Neural-network predictions for known or invented materials (not first-principles results):

Calculations on the InP–a-FeO1.29N0.14 interface with ML-r2SCAN with hybrid band edges (remark: a learned potential made the glass; this method failed a lab check) yield an electron barrier of 1.55 eV. Calculations on Zr5MoRh4 in P4/mmm with ML-DFT (r2SCAN) yield a predicted band gap of 0.00 eV.